crystal; space group; theory; bulk modulus B [GPa]
CdSb2; #164; ML-DFT (PBEsol); 50.7
ScCu2BiTe9; #164; ML-r²SCAN+rVV10; 37.6
Li14Zr2InSi7Pd9; R3m; ML-DFT (PBEsol); 94
Na2CoSe2; Cmc21; ML-DFT (r2SCAN); 32.0